Estimates for ideal, clean interfaces

surrogate r2SCAN+rVV10 predicts that a Cu(001) coating on pseudobrookite-type Ta3N5(011) (remark: this method failed its lab check) has an interfacial work of separation of 1.52 J/m².

surrogate r2SCAN+rVV10 predicts that a CaCu5-type ThIr5(10-10)/hexagonal CdSe(10-10) junction (remark: this method failed a lab check: work of separation) has an interfacial work of separation of 1.88 J/m².

surrogate r2SCAN+rVV10 gives Pm-3m TiRe(100) on Fm-3m BaSe(100) (remark: this method failed a lab check: work of separation) an interfacial work of separation of 1.46 J/m².

surrogate r2SCAN+rVV10 gives R-3m LiPb(01-12) on I-42d CuAlS2(110) (remark: this method failed a lab check: work of separation) an interfacial work of separation of 0.61 J/m².

surrogate r2SCAN+rVV10 predicts that a Sr(001) coating on N-terminated TaN(10−12) (tungsten carbide type) (remark: this method has passed no lab check, and failed one on pairs that react) has an interfacial work of separation of 1.96 J/m².

surrogate r2SCAN+rVV10 predicts that a hexagonal Pt2Ge(10-11)/tetragonal MnGa(001) junction has an interfacial work of separation of 3.94 J/m².

surrogate r2SCAN+rVV10 predicts that a hexagonal MgB2(10-10)/trigonal Ag2F(10-10) junction has an interfacial work of separation of 2.95 J/m².

surrogate r2SCAN+rVV10 predicts that Fm-3m Xe(100) on Ima2 Sr2In2O5(100) has an interfacial work of separation of 0.2 J/m².

surrogate r2SCAN+rVV10 predicts that a fcc Pt(111)/monoclinic HfZrO4(102) [ferroelectric hafnia (210)] junction (remark: this method failed a lab check: work of separation) has an interfacial work of separation of 1.52 J/m².

surrogate r2SCAN+rVV10 predicts that C2/c Nb2O5(001) on F-43m Li2AgSb(110) has an interfacial work of separation of 1.51 J/m².

surrogate r2SCAN+rVV10 gives a defect chalcopyrite ZnIn2Se4(100)/tetragonal BaTiO3(110) junction an interfacial work of separation of 0.28 J/m².

surrogate r2SCAN+rVV10 predicts that a hexagonal Ru(10-10)/tetragonal Nb5Se4(100) junction has an interfacial work of separation of 2.65 J/m².